# Estimates from a network trained on simulations for known or invented materials (not simulated directly)

[ML-DFT (PBEsol)] orthorhombic Al8Mo11ReN24 in Amm2: shear modulus G = 204 GPa